Approximate values from a learned model (not first-principles results):

When Na3Al(CrO4)3 in R-3 is calculated with ML-r²SCAN, the energy by which FM order is favored over the best competing order is -2 meV per magnetic atom.

When HfNbMo6 in No. 38 is calculated with ML-r²SCAN, the C66 is 76.2 GPa.